## Ni3IrIn4 in No. 6
ML-DFT-r2SCAN results
elastic constant (C13): 97 GPa

## CaLa3Ni4 in No. 123
ML-DFT-r2SCAN results
elastic constant (C13): 43 GPa